Crystal; Space group; Functional; Remark; ω_max(Γ) [cm^-1]
rhombohedral NiCoGe₄; No. 166; ML-DFT (r2SCAN); without LO-TO splitting; 262
cubic Sc₂Pt₂O₇; No. 227; ML-PBE0; without LO-TO splitting; 754
rhombohedral RuZnNi₂O₆; No. 146; ML-DFT (r2SCAN); without LO-TO splitting; 666
monoclinic GaAc₂N₃; No. 15; ML-DFT (r2SCAN); without LO-TO splitting; 724
tetragonal Ag₂SbAs₂AtS₆; No. 141; ML-DFT (r2SCAN); without LO-TO splitting; 362
tetragonal ZnSrPF; No. 129; ML-DFT (r2SCAN); without LO-TO splitting; 335
orthorhombic FeCuO₂; No. 29; ML-PBEsol+U; without LO-TO splitting; 700
trigonal MgSiSeO₆; No. 163; ML-DFT (r2SCAN); without LO-TO splitting; 820